| crystal | space group | system | functional | mean electron mass [m_e] |
|---|---|---|---|---|
| monoclinic CaSnF$_4$ | C2/c | - | ML-r2SCAN+U | 0.82 |
| triclinic Cd$_7$SnP$_{16}$ | P1 | - | ML-r2SCAN+rVV10 | 0.43 |
| C36H38 | P-1 | - | ML-r2SCAN+rVV10 | 4.2 |
| orthorhombic P$_{12}$O$_{25}$ | Pmn2$_1$ | - | ML-r2SCAN+rVV10 | 2.8 |
| trigonal RbMgScBr$_6$ | P$\bar{3}$1c | - | ML-r2SCAN+rVV10 | 19.2 |
| trigonal CsK$_2$LiAt$_6$Pb | P$\bar{3}$m1 | - | ML-r2SCAN+rVV10 | 0.36 |
| triclinic C$_{12}$H$_8$I$_6$O$_2$ | P$\bar{1}$ | - | ML-r2SCAN+rVV10 | 2.8 |
| YAgSe2 | P-421m | - | ML-r2SCAN+rVV10 | 0.39 |
| trigonal Ag$_2$GaCrO$_4$ | P$\bar{3}$m1 | - | ML-r2SCAN+U | 0.51 |
| SrCa7Mn6Ga2O20 | P1 | - | ML-r2SCAN+U | 1.05 |
| tetragonal CsLi$_2$La$_3$F$_{12}$ | I4$_1$/a | - | ML-r2SCAN | 39 |
| monoclinic TlSrAsS$_4$ | P2$_1$/m | - | ML-r2SCAN+rVV10 | 0.65 |
| monoclinic Sr$_9$HfP$_2$O$_{17}$ | P2$_1$/c | - | ML-r2SCAN, without spin-orbit coupling, over all directions | 0.93 |
| monoclinic VSi$_{31}$O$_{64}$ | C2 | - | ML-r2SCAN | 27.4 |
| monoclinic Li$_3$In$_5$As$_3$P$_3$ | P2$_1$/m | - | ML-r2SCAN | 0.100 |
| orthorhombic Rb$_3$AuSn$_4$ | Pmmn | - | ML-r2SCAN | 0.44 |
| monoclinic Ba$_3$SiO | P2$_1$ | - | ML-r2SCAN+rVV10 | 0.53 |
| BaCu3InS4 | R3 | - | ML-r2SCAN | 0.250 |
| Ba7RaI4Br4F8 | P4mm | - | ML-r2SCAN+rVV10 | 0.54 |
| triclinic Sr$_4$GeP$_2$Se$_3$ | P$\bar{1}$ | - | ML-r2SCAN+rVV10 | 0.66 |
| tetragonal Cs$_6$Sr$_9$Ni$_{10}$O$_{30}$ | I4/mmm | - | ML-r2SCAN+U | 3.1 |
| monoclinic C$_{16}$H$_{38}$N$_4$O$_4$ | C2/c | - | ML-r2SCAN+rVV10 | 3.1 |
| monoclinic Au$_2$P$_3$O$_{10}$ | P2$_1$/m | - | ML-r2SCAN+U | 5.1 |
| K3Zr4TlAg4Te8S4 | P21/m | - | ML-r2SCAN+rVV10 | 0.77 |
| monoclinic La$_3$AsS$_5$O | P2/c | carriers: electrons | ML-HSE06 with spin-orbit coupling where it matters, over all directions | 0.90 |
| InGaTe3 | Cc | - | ML-r2SCAN+rVV10 | 0.28 |
| YScN2 | R-3m | - | ML-r2SCAN | 0.228 |
| tetragonal SiCdIn$_2$P$_4$ | I$\bar{4}$ | - | ML-r2SCAN | 0.147 |
| triclinic ordered CaB$_4$I$_{0.8}$Cl$_{1.2}$O$_6$ | P$\bar{1}$ | - | ML-r2SCAN | 1.52 |
| C10H8Br2F2OPb | C2 | - | ML-r2SCAN+rVV10 | 2.65 |
| Tl2Ag2US4 | C2/m, monoclinic | - | ML-r2SCAN+rVV10 | 3.3 |
| CaZnTe2 | R-3m | - | ML-r2SCAN+rVV10 | 0.34 |